Estimates, from a fitted model

For each compound: ML-estimated lattice constant c [Å]; ML-estimated melting point [kelvins]; ML-estimated elastic modulus [GPa]; ML-estimated volume per atom V₀ [Å³]; ML-estimated modulus of compression [gigapascals]
P4/nmm HfCuSiP is 9.6, 1689, 210, 15.10, 150
R-3c SmAu3Ga7 is 15.7, 977, 100, 18.14, 90
tetragonal EuGe2Ag2 (I4/mmm, tetragonal) is 10.9, 1256, 90, 20.8, 69
I4mm NbHf3As2 is 11.0, 2383, 200, 18.54, 150
trigonal Cs3NdP2O8 (P-3, trigonal) is 8.6, 1509, 58, 18.06, 46
P-62m TbPtAg is 4.72, 1643, 110, 20.0, 110
hexagonal Eu2Mg3Ni (P6/mmm, hexagonal) is 5.7, 914, 45, 26.5, 33
P63mc Cu0.99Ni0.01O is 5.9, 1438, 90, 10.62, 120
I4/mmm CaFe2Ge2 is 11.2, 1367, 110, 17.16, 80
P4/nmm AgFeSb is 7.2, 1019, 80, 18.33, 80
tetragonal LaCoC3O3 (I41/amd, tetragonal) is 9.4, 1374, 74, 14.45, 72
tetragonal Na3VSe4 (P-421c, tetragonal) is 8.9, 919, 19, 25.1, 22
tetragonal LaB2 (I4/mmm, tetragonal) is 5.8, 2157, 230, 14.16, 120
tetragonal RuH5N6Pt (P42/n, tetragonal) is 6.2, 613, 43, 10.33, 31
tetragonal Hf2TbGe2 (I4/mmm, tetragonal) is 9.9, 2264, 150, 20.7, 110
P6/mmm LuCr6Si6 is 6.8, 1747, 280, 13.19, 150